{"formula": "a-Si0.59Mg0.32Y0.09O1.635", "xc": "ML-r²SCAN with HSE06's shift", "remark": "a learned potential made the glass; this method failed a lab check", "estimated optical gap E_opt from Tauc extrapolation [eV]": 6.36}